Predictions of a model fitted to DFT for known or invented materials (not calculations):

Calculations on Bi2S3 (R3m) with ML-r2SCAN and r2SCAN+rVV10 yield a static relative permittivity of 48.9.
With ML-r2SCAN, we obtain for Y4SiO8 (Pnma) a static relative permittivity of 14.2.